Calculated results with some random noise added

We ran approximate r2SCAN on Ca migration by the interstitial mechanism in HfO2 [P21/c] (monoclinic, charge +2) and found that its migration energy for two-dimensional diffusion in the ($\bar{1}$ 0 2) plane is 2.37 eV.